{"formula": "Al4 Li3 S6 Sb1", "sg": "R3, no. 146", "case": "temperature: 300", "xc": "ML-r2SCAN", "average LTC at 300 K excluding isotope scattering, from r2SCAN Boltzmann transport calculations [W/(m·K)]": 12.6}
{"formula": "amorphous Zr63Nb24Te13 oxide", "xc": "ML-r2SCAN+rVV10", "remark": "a learned potential made the glass", "gravimetric density [g/cm3]": 5.27}
{"formula": "MgP2O6", "sg": "C2/m", "case": "C on O's site", "xc": "ML-r2SCAN with HSE06 band edges", "remark": "further charges may be stable", "transition level ε(+1/0) measured from the VBM [eV]": 2.53}
{"formula": "(107)-oriented Ag1 Ge2 Zr6 surface", "sg": "I4/mmm, no. 139", "xc": "ML-r2SCAN", "surface energy σ [J/m²]": 1.69}